Estimated by a model fitted to DFT

ML-estimated HSE06 hybrid DFT gives the complex formed by an arsenic dopant on a nitrogen site and a tin dopant on an aluminum site in wurtzite AlN (remark: shallow levels aren't counted) a (+2/+1) charge transition level below the CBM of 5.01 eV.